ML-r²SCAN+rVV10 predicts that monolayer PdSe2 on Au(110) has a Wad (unrelaxed) of 1.00 J/m^2. ML-r²SCAN+rVV10 predicts that monolayer HfS2 supported on Co(10-10) has a Wad (unrelaxed) of 1.44 J/m^2. ML-r²SCAN+rVV10 gives monolayer HfS2 on Co(0001) a Wad (unrelaxed) of 1.17 J/m^2. ML-r²SCAN+rVV10 gives monolayer WS2 supported on VN(100) a Wad (unrelaxed) of 0.57 J/m^2. ML-r²SCAN+rVV10 gives monolayer MoSe2 supported on Pt(100) a Wad (unrelaxed) of 1.43 J/m^2. ML-r²SCAN+rVV10 gives monolayer GeS supported on Bi(0001) a Wad (unrelaxed) of 0.36 J/m^2. ML-r²SCAN+rVV10 predicts that monolayer InSe on RuO2(110) has a Wad (unrelaxed) of 0.35 J/m^2. ML-r²SCAN+rVV10 gives monolayer GaS on NbN(100) a Wad (unrelaxed) of 1.12 J/m^2. ML-r²SCAN+rVV10 predicts that monolayer antimonene supported on Mo(110) has a Wad (unrelaxed) of 1.81 J/m^2. ML-r²SCAN+rVV10 predicts that monolayer ZrSe3 supported on NbS2 has a Wad (unrelaxed) of 0.33 J/m^2. ML-r²SCAN+rVV10 gives monolayer MoTe2 on Ti3C2Cl2 a Wad (unrelaxed) of 0.26 J/m^2. ML-r²SCAN+rVV10 predicts that monolayer WSSe (S side down) on Sb(0001) has a Wad (unrelaxed) of 0.25 J/m^2. ML-r²SCAN+rVV10 gives monolayer Bi2Te3 supported on Bi(0001) a Wad (unrelaxed) of 0.34 J/m^2. ML-r²SCAN+rVV10 predicts that monolayer α-In2Se3 (octahedral In down) on Al(110) has a Wad (unrelaxed) of 1.70 J/m^2. ML-r²SCAN+rVV10 predicts that monolayer ZrS2 supported on Mo(100) has a Wad (unrelaxed) of 3.11 J/m^2. ML-r²SCAN+rVV10 predicts that monolayer WSSe (Se side down) supported on Sb(0001) has a Wad (unrelaxed) of 0.25 J/m^2.